Rough figures, taken from calculations and perturbed at random.

For a system consisting of the Hf-P pair (Hf_Si–P_Si) in beta-Si3N4, the approximate HSE06 metastable Ec − ε(-1/-2) is 1.43 eV.
We report the approximate HSE06+SOC valence band lineup (In0.5625Ga0.4375P measured from In0.4375Al0.5625As) for InxGa1−xP (x = 0.5625)/InxAl1−xAs (x = 0.4375), coherently strained to (001)-oriented InP as about -0.01 eV.
Density functional theory with approximate r²SCAN (VASP, relaxed) puts the n-SBH change for germanium contacted by amorphous Ti0.50Ge0.50 (sample 1) with S in place of Ge at site 1 of plane 2 (4 neighboring Ge atoms) at about -0.33 eV.
For In in place of Ge or Si at the interface of Si0.75Ge0.25 on Si(110) (1.19×10¹⁴ per cm²) (remark: the alloy is an ordered stand-in), the energy of the substitutional solute in the first atomic layer on the Si side, relative to the primary interface site expected from approximate r2SCAN is about 0.0 eV.
The approximate HSE06 functional places the conduction band lineup (In0.5Al0.5P measured from In0.5Ga0.5P) for the In0.5Al0.5P/In0.5Ga0.5P(001) heterojunction at about 0.41 eV.
The approximate dielectric-dependent hybrid+SOC result for the conduction band lineup (SrTiO3 measured from BiScO3) of BiScO3/SrTiO3, coherently strained to (001)-oriented NdScO3 (remark: this method failed a lab check: barrier for electrons) is -0.54 eV.
Within approximate r2SCAN, the Q (diffusion) for diffusion of Al-site Pt via Al vacancies in Al (Fm-3m, fcc) comes to about 1.91 eV.
Within the approximate r²SCAN (VASP, unrelaxed) approximation, the E_seg relative to the bulk for Al for Si in plane 1 (site 5, with 2 Ti and 3 Si as neighbours) at a contact of amorphous Ti0.50Si0.50 on Si, wide sample 9 takes the value -1.04 eV.
